Surrogate-model predictions

Compound & Space group & Case & Theory & Result \\
\hline
α-Al₂O₃ & R3̄c & pair made of a zinc-for-aluminum substitution and the oxygen self-interstitial & ML-estimated hybrid DFT (HSE06) & binding energy ((Zn(Al)–Oᵢ)⁰ formed from Zn(Al)⁻¹ + Oᵢ⁺¹, > 0 is attractive) 0.95 eV \\
anatase (TiO₂) & - & pair made of a chlorine-for-oxygen substitution and interstitial beryllium & surrogate hybrid DFT (HSE06) & binding energy (E_F at midgap, > 0 is attractive) -0.26 eV \\
CaF2 & Fm-3m & Al on Ca's site next to I on F's site & estimated hybrid DFT (HSE06) & binding energy ((Al(Ca)–I(F))⁺³ formed from Al(Ca)⁺¹ + I(F)⁺², > 0 is attractive) 0.47 eV \\
cubic diamond (C) & - & pair made of bismuth on a lattice site and the carbon self-interstitial & surrogate hybrid DFT (HSE06) & binding energy ((Bi(C)–Cᵢ)⁻¹ formed from Bi(C)⁻¹ + Cᵢ⁰, > 0 is attractive) 3.89 eV \\
diamond-cubic Ge & - & pair made of cadmium on a lattice site and interstitial beryllium & ML-estimated hybrid DFT (HSE06) & binding energy ((Cd(Ge)–Beᵢ)⁰ formed from Cd(Ge)⁻² + Beᵢ⁺², > 0 is attractive) 1.56 eV \\
wurtzite BeO & P6₃mc & pair made of interstitial nitrogen and interstitial nitrogen & ML-predicted hybrid DFT (HSE06) & binding energy ((Nᵢ–Nᵢ)⁻⁶ formed from Nᵢ⁻³ + Nᵢ⁻³, > 0 is attractive) -1.55 eV \\
β-Si3N4 & P63/m & Sn on Si's site next to Sn on Si's site & ML-estimated hybrid DFT (HSE06) & binding energy ((Sn(Si)–Sn(Si))⁻² formed from Sn(Si)⁻² + Sn(Si)⁰, > 0 is attractive) 0.15 eV \\
4H-SiC & P6₃mc & pair made of a chlorine-for-carbon substitution and a tin-for-silicon substitution & ML-estimated hybrid DFT (HSE06) & binding energy ((Cl(C)–Sn(Si))⁰ formed from Cl(C)⁰ + Sn(Si)⁰, > 0 is attractive) 0.36 eV \\